Estimates, from a fitted model

For each compound: ML-estimated formation energy [eV/atom]; ML-estimated volume per atom [Å³ per atom]
YOF0.4Cl0.6 -3.80, 15.16
Hf5Si3 -0.85, 18.22
Eu3IO4 (#63) -3.14, 17.95
Sc4CO4 -3.13, 12.43
Tl2Ag2B3P3S14 -0.41, 21.9
Cd2Ge 0.01, 22.7
Rb3Ce0.94La0.06I6 -1.71, 49.2
Sr2PtZrO6 -2.73, 12.95
CoCrO2 -1.76, 10.19
RuSi0.83Ge0.17 -0.61, 13.04
NbSn3 -0.18, 22.8